Properties predicted by machine learning for materials that may not exist (not first-principles results).

BaRhSn in P2₁3 by ML-r2SCAN => mean imaginary part of the interband dielectric function from 800 to 2500 nm 17.1
BaCo₂O₄ in I4₁/a, 300 K by ML-r2SCAN => LTC along the c-axis 6.3 W/mK